ML-r2SCAN gives Ca2Zn3Sn intermetallic in P6222 a mean interband ε2 from 800 to 2500 nm of 31.9. ML-r²SCAN+rVV10 gives ZnIrSb4 in P2/m a states at Fermi level of 0.322 per eV per atom. ML-r2SCAN gives Pt4Ni3Ga intermetallic in R-3m a cohesive energy of 5.22 eV/atom. ML-r²SCAN+rVV10 predicts that Na2CaS2 in P-3m1 has a net moment of 0.000 μB per atom. ML-r2SCAN predicts that AgCu2O6Te in F-43m has a hole density of states mass of 6.5 m_e. ML-r2SCAN gives Ba4Sc2Ti2WO14 in P4mm a cohesive energy of 6.56 eV/atom. ML-r2SCAN predicts that strontium titanium nitride (SrTi4N6) in Imm2 has a Poisson ratio of 0.281. ML-r²SCAN+rVV10 shifted to the HSE06 gap gives BeBi4Se8Sr2Te in Cmm2 an efficiency of an ideal solar cell 0.5 μm thick by direct absorption of 25.3 %. ML-r2SCAN predicts that GeP3Pd4Y2 in P4mm has a cohesive energy of 4.89 eV/atom. ML-r2SCAN predicts that Ag4SnF10 in I4/m has a least unscreened plasma energy over polarisations of 0.41 eV. ML-r²SCAN+U gives Ba3Ce2F2O15Si5 in C2/m an elastic constant (C11) of 149 GPa. ML-r2SCAN predicts that MnAg2Zn intermetallic in Fm-3m has a states at Fermi level of 0.347 per eV per atom.